Machine-learning estimates, not calculations

[estimated r²SCAN+rVV10] P63/mmc PdTe(0001) on Pnma SrGd2O4(100) (remark: this method failed a lab check: work of separation): work of separation (WoS) = 0.96 J/m^2